Surrogate-model predictions

P-6m2 WN(10-12) on Fm-3m BaO(100) by estimated r²SCAN+rVV10 (remark: this method failed a lab check: work of separation) → W_sep 1.69 J m⁻²
Mg(10-10) on HfRu(100) by estimated r²SCAN+rVV10 → W_sep 3.58 J m⁻²
AlInN2(100) [wurtzite (11-20)] on GdAlO3(001) by estimated r²SCAN+rVV10 → W_sep 2.42 J m⁻²
SrCaSi(001) on SnO2(100) by estimated r²SCAN+rVV10 → W_sep 2.21 J m⁻²
InTaO4(010) on BAs(110) by estimated r²SCAN+rVV10 → W_sep 1.55 J m⁻²
LaPd3(100) on TiSi2(010) (Cmcm) by estimated r²SCAN+rVV10 → W_sep 3.7 J m⁻²
Ti5Si3(10-10) on TaON(100) by estimated r²SCAN+rVV10 (remark: this method failed a lab check: work of separation) → W_sep 2.96 J m⁻²
Pt2Si(101) on Ni3Si(110) by estimated r²SCAN+rVV10 → W_sep 4.22 J m⁻²
BaSnF6(11-20) on Sb2Te3(0001) by estimated r²SCAN+rVV10 → W_sep 0.24 J m⁻²
YZn(111) on ThP(100) by estimated r²SCAN+rVV10 → W_sep 1.9 J m⁻²
MoP2(111) on Nb3Se4(10-10) by estimated r²SCAN+rVV10 → W_sep 1.53 J m⁻²
Cr3C(001) on Ru4Si3(001) by estimated r²SCAN+rVV10 → W_sep 5.05 J m⁻²
Pm-3n Nb3Te(111) on P-3m1 PtSe2(0001) by estimated r²SCAN+rVV10 → W_sep 2.28 J m⁻²
ZnAl2Se4(001) on Sr3Sn2O7(100) by estimated r²SCAN+rVV10 → W_sep 1.1 J m⁻²
Ni(100) on Si(110) by estimated r²SCAN+rVV10 (remark: this method failed a lab check: work of separation) → W_sep 4.35 J m⁻²
InTe(111) on MoSi2(001) by estimated r²SCAN+rVV10 → W_sep 1.11 J m⁻²